1. monolayer WSe₂ supported on Nb₂CS₂: ML-r²SCAN+rVV10 with HSE06 band edges (remark: this method failed a lab check) n-type Schottky barrier 1.9 eV
2. monolayer ZrSe₃ supported on NbC (100): ML-r²SCAN+rVV10 with HSE06 band edges (remark: this method failed a lab check) n-type Schottky barrier 0.4 eV
3. monolayer WSSe (Se side down) supported on Tl (101̄0): ML-r²SCAN+rVV10 with HSE06 band edges (remark: this method failed a lab check) n-type Schottky barrier 0.6 eV
4. monolayer WSi₂N₄ supported on Cu (111): ML-r²SCAN+rVV10 with HSE06 band edges (remark: this method failed a lab check) n-type Schottky barrier 1.2 eV